ML-r2SCAN gives a dilute W solute in Zr [P63/mmc] a solution enthalpy referenced to the pure solute element of 1.41 eV.